Approximate values from a learned model for known or invented materials:

Calculations on YCu$_{2}$Sb$_{2}$O$_{4}$S$_{2}$ (#139) with ML-r2SCAN+rVV10 yield a smallest principal value of unscreened ħω_p of 0.3 eV.

With ML-r2SCAN shifted to the HSE06 gap, we obtain for SrYAgSe$_{2}$O (#63) a direct absorption coefficient at 589 nm of 0 per μm.

With ML-r2SCAN, we obtain for Ta$_{2}$Ti$_{2}$Mo$_{3}$ intermetallic (#8) a solar absorptance at zero transmittance of 35 %.

With ML-r2SCANh, we obtain for Ag2TeO3 (P21/c) an atomic volume of 16 Å³/atom.

With ML-r2SCAN, we obtain for TmAgZn$_{17}$ intermetallic (#160) an ε$_{2}$^inter(1.25 eV) of 43.

Calculations on MnFeRh$_{2}$ intermetallic (#139) with ML-r2SCAN yield a formation energy with SOC of -0.3 eV per atom.

Calculations on ZrNbRh2 (P4/mmm) with ML-r2SCAN yield a √⟨v_F²⟩ of 5.1 ×10⁵ m/s.

Calculations on V$_{4}$Mn intermetallic (#139) with ML-r2SCAN yield an energy width of the spin-wave spectrum of 424 meV.

Calculations on the strontium tungsten oxide Sr$_{3}$WO$_{6}$ (#12) with ML-r2SCAN shifted to the HSE06 gap yield an Abbe's number of 28.

Calculations on Pt$_{4}$Sr$_{4}$Mg intermetallic (#12) with ML-r2SCAN yield a CIE 1976 lightness of 71.

With ML-r2SCAN, we obtain for the cobalt manganese sulfide Co$_{2}$Mn$_{3}$S$_{8}$ (#12) a zero-point energy (ZPE) of 44 meV per atom.

Calculations on Ti$_{3}$Pt$_{5}$ intermetallic (#55) with ML-r2SCAN yield a minimum plasma frequency of 2.1 eV.

Calculations on the thorium palladium tungsten oxide Th$_{7}$Pd$_{14}$W$_{3}$O$_{33}$ (#147) with ML-r2SCAN yield a Poisson's ratio σ of 0.35.

With ML-r2SCAN, we obtain for Rb4MgZnGe4O12 (P1) (at 300 K) a c-axis phonon thermal conductivity k$_{ph}$ of 1.0 W/mK.

With ML-r2SCAN+rVV10, we obtain for the rubidium silver zirconium sulfide RbAgZrS$_{3}$ (#11) (T = 300 K) an isochoric volumetric heat capacity of 1.6 MJ/(m³ K).

Calculations on Co$_{2}$O$_{2}$Sc (#139) with ML-r2SCAN yield an ε$_{2}$^inter(5 eV) of 3.5.